Neural-network predictions for materials that may not exist (not first-principles results)

Sr₂NbGa₃O₉(110) surface [I4̄3m, #217], from the bulk band edges | ML-HSE06 | ionization potential (IP): 7.58 eV
Bi₂P₃N₇(100) surface [P4̄2₁m, #113], from the bulk band edges | ML-HSE06 | ionization potential (IP): 5.96 eV
Rb₃NaCr₂O₈(011̄2) surface [P3̄m1, #164], from the bulk band edges | ML-HSE06 | ionization potential (IP): 7.32 eV
NaCa₃GeSe₃(110) surface [I4̄3m, #217], from the bulk band edges | ML-r2SCAN+rVV10 | ionization potential (IP): 4.11 eV
Zn₂Ta₂O₇(110) surface [Fd3̄m, #227], from the bulk band edges | ML-r²SCAN | ionization potential (IP): 6.42 eV
Ca₅Ta₄O₁₅(0001) surface [P3̄c1, #165], from the bulk band edges | ML-r²SCAN | ionization potential (IP): 5.77 eV
Sr₃CrO₅(001) surface [I4/mcm, #140], from the bulk band edges | ML-r2SCAN+U | ionization potential (IP): 2.63 eV
Pb₅Ti₆SnO₁₈(201) surface [C2/m, #12], from the bulk band edges | ML-HSE06 | ionization potential (IP): 5.61 eV
NdLuO3 [Pnma], (100) surface, from the bulk band edges | ML-HSE06 (remark: 4f levels left out) | ionization potential (IP): 6.51 eV
BiTa₃O₉(101̄) surface [P2₁/m, #11], from the bulk band edges | ML-HSE06 | ionization potential (IP): 7.15 eV
K4In4Ge19 [P-43n], (100) surface, from the bulk band edges | ML-r²SCAN | ionization potential (IP): 3.74 eV
BeAlSiO₃N(111) surface [Pca2₁, #29], from the bulk band edges | ML-HSE06 | ionization potential (IP): 7.55 eV
CsDyS₂(0001) surface [P6₃/mmc, #194], from the bulk band edges | ML-r²SCAN (remark: 4f levels left out) | ionization potential (IP): 1.91 eV
Ag₃Ba₂NbN₄(101̄4) surface [R3̄m, #166], from the bulk band edges | ML-r²SCAN | ionization potential (IP): 3.29 eV
Sr₁₀TiGe₃N₁₂(112) surface [Pmc2₁, #26], from the bulk band edges | ML-HSE06 | ionization potential (IP): 2.66 eV
AgSr(TiO₃)₂(110) surface [C2/c, #15], from the bulk band edges | ML-r2SCAN+U | ionization potential (IP): 5.91 eV
fluorcaphite (SrCa₄(PO₄)₃F), (101̄2) face, from the bulk band edges | ML-r²SCAN | ionization potential (IP): 6.39 eV
Sr₂MgAsP(130) surface [Cmc2₁, #36], from the bulk band edges | ML-r2SCAN+rVV10 | ionization potential (IP): 3.46 eV
VS₂(001) surface [P2₁/c, #14], from the bulk band edges | ML-r2SCAN+rVV10 | ionization potential (IP): 5.91 eV
La₈VFe₄P₃O₂₄(010) surface [Cm, #8], from the bulk band edges | ML-r²SCAN | ionization potential (IP): 3.47 eV
HfO2 [P42/mnm], (100) surface, from the bulk band edges | ML-HSE06 | ionization potential (IP): 8.95 eV
Mg₅Te₄S₄(011) surface [P1̄, #2], from the bulk band edges | ML-r²SCAN | ionization potential (IP): 5.40 eV
RbC₄N₅(100) surface [P2₁/c, #14], from the bulk band edges | ML-HSE06 | ionization potential (IP): 7.78 eV
TmO₂(111̄) surface [C2/m, #12], from the bulk band edges | ML-HSE06 (remark: 4f levels left out) | ionization potential (IP): 6.79 eV
PuNCl(0001) surface [R3̄m, #166], from the bulk band edges | ML-r2SCAN+rVV10 | ionization potential (IP): 5.96 eV
HgZn4O6 [Cmcm], (001) surface, from the bulk band edges | ML-r2SCAN+U | ionization potential (IP): 5.99 eV
GeAs₂S₅(100) surface [Pba2, #32], from the bulk band edges | ML-r2SCAN+rVV10 | ionization potential (IP): 6.09 eV
BeCdSi₆As₄(201) surface [P4̄m2, #115], from the bulk band edges | ML-HSE06 | ionization potential (IP): 5.17 eV
Li₂BaPbO₄(101) surface [I4̄2m, #121], from the bulk band edges | ML-HSE06 | ionization potential (IP): 5.40 eV
NdMnPO [P4/nmm], (101) surface, from the bulk band edges | ML-HSE06 (remark: 4f levels left out) | ionization potential (IP): 4.60 eV
LiBeP(112̄0) surface [R3m, #160], from the bulk band edges | ML-r2SCAN+rVV10 | ionization potential (IP): 4.49 eV
KLa2CuS4 [Cmcm], (130) surface, from the bulk band edges | ML-r²SCAN | ionization potential (IP): 4.27 eV